Estimated by a model fitted to DFT

fcc platinum(100)/tetragonal NaMgAs(101) stack; surrogate r2SCAN+rVV10 (remark: this method failed a lab check: work of separation); ideal work of separation (W$_{sep}$) 2.03 J/m²
hexagonal carbon(0001)/orthorhombic bismuth trifluoride (100) stack; surrogate r2SCAN+rVV10 (remark: this method failed a lab check: work of separation); ideal work of separation (W$_{sep}$) 0.29 J/m²
orthorhombic zirconium monosilicide (010)/double perovskite tricalcium tungstate (010) stack; surrogate r2SCAN+rVV10 (remark: this method failed a lab check: work of separation); ideal work of separation (W$_{sep}$) 1.41 J/m²
cobalt(0001)–zirconium nitride (001) (rock salt structure) interface; surrogate r2SCAN+rVV10 (remark: this method has passed no lab check, and failed one on pairs that react); separation work 2.91 J/m²
tetragonal HfSiS(001)/tetragonal Nb$_{5}$Ge$_{3}$(110) stack; surrogate r2SCAN+rVV10; ideal work of separation (W$_{sep}$) 1.94 J/m²
Pm-3m YB6(111) on R-3 MgPdF6(0001); surrogate r2SCAN+rVV10 (remark: this method failed a lab check: work of separation); ideal work of separation (W$_{sep}$) 3.8 J/m²
delafossite PtCoO$_{2}$(0001)/trigonal discandium carbide (10-10) stack; surrogate r2SCAN+rVV10; ideal work of separation (W$_{sep}$) 4.8 J/m²
rhombohedral diyttrium carbide (0001)/cubic sodium selenide (111) stack; surrogate r2SCAN+rVV10 (remark: this method failed a lab check: work of separation); ideal work of separation (W$_{sep}$) 0.46 J/m²
R3m NiS(11-20) on Fm-3m AgBr(100); surrogate r2SCAN+rVV10 (remark: this method failed a lab check: work of separation); ideal work of separation (W$_{sep}$) 0.58 J/m²
I4/mcm Co2B(101) on Fm-3m SrTe(100); surrogate r2SCAN+rVV10 (remark: this method failed a lab check: work of separation); ideal work of separation (W$_{sep}$) 1.13 J/m²
rhombohedral arsenic(0001)/rutile iridium oxide (110) stack; surrogate r2SCAN+rVV10; ideal work of separation (W$_{sep}$) 1.26 J/m²
tetragonal iron platinum (101)/tetragonal silver indium sulfide (101) stack; surrogate r2SCAN+rVV10 (remark: this method failed a lab check: work of separation); ideal work of separation (W$_{sep}$) 1.62 J/m²
calcium(001)–Ta-terminated tantalum nitride (10−12) (tungsten carbide structure) interface; surrogate r2SCAN+rVV10 (remark: this method has passed no lab check, and failed one on pairs that react); separation work 2.29 J/m²
Fm-3m Al(100) on P-3m1 BaMg2P2(0001); surrogate r2SCAN+rVV10 (remark: this method failed a lab check: work of separation); ideal work of separation (W$_{sep}$) 0.87 J/m²
Fd-3m ZrMo2(110) on I222 Ag2BaSnSe4(001); surrogate r2SCAN+rVV10 (remark: this method failed a lab check: work of separation); ideal work of separation (W$_{sep}$) 2.64 J/m²
tantalum nitride (10-10) [P-6m2]/orthorhombic copper monotelluride (001) stack; surrogate r2SCAN+rVV10; ideal work of separation (W$_{sep}$) 0.37 J/m²
hexagonal SrPd$_{5}$(0001)/monoclinic Ir$_{4}$Si$_{5}$(001) stack; surrogate r2SCAN+rVV10; ideal work of separation (W$_{sep}$) 4.46 J/m²
lead(111)–lithium niobate (11−20) (lithium niobate structure) interface; surrogate r2SCAN+rVV10 (remark: this method failed a lab check: a work of adhesion's change between two substrates); separation work 0.36 J/m²
tetragonal VNi$_{3}$(101)/indium monoselenide (0001) [P-6m2] stack; surrogate r2SCAN+rVV10 (remark: this method failed a lab check: work of separation); ideal work of separation (W$_{sep}$) 1.78 J/m²
Pm-3n Cr3Si(100) on Fd-3m YPt2(110); surrogate r2SCAN+rVV10; ideal work of separation (W$_{sep}$) 3.72 J/m²
P63/mmc Lu(0001) on P63/mmc V2AlC(0001); surrogate r2SCAN+rVV10; ideal work of separation (W$_{sep}$) 3.74 J/m²
CsCl-type NdZn(110)/orthorhombic dicalcium silicate (010) stack; surrogate r2SCAN+rVV10 (remark: this method failed a lab check: work of separation); ideal work of separation (W$_{sep}$) 1.25 J/m²
orthorhombic Ti$_{6}$Ge$_{5}$(010)/hexagonal zirconium(10-10) stack; surrogate r2SCAN+rVV10; ideal work of separation (W$_{sep}$) 3.6 J/m²
orthorhombic molybdenum diphosphide (111)/zinc-blende zinc telluride (111)B stack; surrogate r2SCAN+rVV10 (remark: this method failed a lab check: work of separation); ideal work of separation (W$_{sep}$) 0.77 J/m²
Ce(001) on NiSi2(111) (fluorite structure); surrogate r2SCAN+rVV10 (remark: this method has passed no lab check, and failed one on pairs that react); separation work 3.21 J/m²
CaCu5-type YCo$_{5}$(0001)/tetragonal Hf$_{2}$Ge(101) stack; surrogate r2SCAN+rVV10; ideal work of separation (W$_{sep}$) 4.07 J/m²
cubic ruthenium aluminide (100)/rock-salt holmium nitride (100) stack; surrogate r2SCAN+rVV10 (remark: this method failed a lab check: work of separation); ideal work of separation (W$_{sep}$) 3.27 J/m²
ε-Cu$_{15}$Si$_{4}$(100)/C15 ScNi$_{2}$(100) stack; surrogate r2SCAN+rVV10; ideal work of separation (W$_{sep}$) 3.66 J/m²
P6/mmm BaAg5(10-10) on Fd-3m Fe3O4(100); surrogate r2SCAN+rVV10; ideal work of separation (W$_{sep}$) 1.87 J/m²
tetragonal Hf$_{3}$Si$_{2}$(110)/half-Heusler ZrCoBi(110) stack; surrogate r2SCAN+rVV10 (remark: this method failed a lab check: work of separation); ideal work of separation (W$_{sep}$) 3.21 J/m²
orthorhombic Nb$_{5}$B$_{6}$(010)/rhombohedral thorium(IV) nitride (0001) stack; surrogate r2SCAN+rVV10 (remark: this method failed a lab check: work of separation); ideal work of separation (W$_{sep}$) 3.18 J/m²
I-42d CuAlTe2(110) on P-3m1 BaMg2P2(0001); surrogate r2SCAN+rVV10; ideal work of separation (W$_{sep}$) 0.63 J/m²